tetragonal MoSiO5 in I4mm, No. 107 by ML-HSE06, on the structure from r2SCAN -> electronic permittivity in HSE06 3.47
CaAl2 on c-BN(001) by ML-r2SCAN with HSE06 band edges (remark: this method failed a lab check) -> electron barrier 3.04 eV
amorphous SiO2/HfO2 with an oxide layer of 50% Sm and 50% Te by ML-r2SCAN meta-GGA (remark: a learned potential made the glass; this method failed a lab check; the HfO2 is largely crystalline) -> threshold shift -0.532 V
cadmium bromide (0001) [4H polytype]/AlInP2(100) [zincblende (110)] stack by ML-r2SCAN+rVV10 (remark: this method failed a lab check) -> work of separation 0.18 J/m²